formula & space group & method & states at Fermi level [per eV per atom] \\
\hline
CoY2P & Amm2 & ML-r2SCAN & 0.457 \\
Bi10MnTe7 & C2/m & ML-r2SCAN+rVV10 & 0.066 \\